According to ML-r²SCAN+rVV10, a Mo(110) coating on TaN-terminated TaN(0001) (ε-TaN type) (remark: this method failed a lab check) has a work of interfacial separation per unit area of 3.95 J m-2. According to ML-r²SCAN+rVV10, a Nb(110) coating on wolframite-type MgWO4(010) (remark: this method failed a lab check) has a work of interfacial separation per unit area of 1.48 J m-2.